At the ML-HSE06 hybrid DFT level, TlCuO (C2/c) shows an optical dielectric constant of 6.7.
At the ML-r2SCAN meta-GGA level, Na2CeP2 (P-3m1) shows an ε_elec from r2SCAN of 10.
According to ML-r2SCAN meta-GGA, ZrTi2Sn2PbO12 (P21) has an optical dielectric constant of 5.3.
At the ML-HSE06 hybrid DFT level, K3RbMo2O8 (P-3m1) shows an optical dielectric constant of 2.6.
According to ML-r2SCAN meta-GGA, Cd2SnSiP4 (I-4) has an optical dielectric constant of 10.
According to ML-HSE06 hybrid DFT, TaNbCr2Co2Ni2O12 (P-1) has an optical dielectric constant of 5.1.
According to ML-PBE0, Sc2S4O11 (C2/c) has an optical dielectric constant of 3.0.
According to ML-HSE06, on the structure from r2SCAN+U, NiGeO2 (P1) has an optical dielectric constant of 5.3.
At the ML-r2SCAN meta-GGA level, Ba12Yb4FeRh3O24 (Cc) shows an optical dielectric constant of 4.8.
At the ML-r2SCAN meta-GGA level, LiSbO3 (P-1) shows an optical dielectric constant of 3.3.
According to ML-HSE06 hybrid DFT, La2Be2GeS7 (C2/m) has an optical dielectric constant of 5.7.
At the ML-r2SCAN0 level, Cs2HoF5 (Pnma) shows an optical dielectric constant of 2.1.
At the ML-HSE06 hybrid DFT level, AlO (P41212) shows an optical dielectric constant of 3.1.
According to ML-HSE06, on the structure from r2SCANh, K2RbLu3O6 (P-3m1) has a high-frequency dielectric constant (HSE06) of 3.3.
According to ML-HSE06 hybrid DFT, Ba10Sc3Cu3Ge2O20 (Cc) has an optical dielectric constant of 3.8.
According to ML-HSE06 hybrid DFT, K3MnCrO8 (R3m) has an optical dielectric constant of 2.9.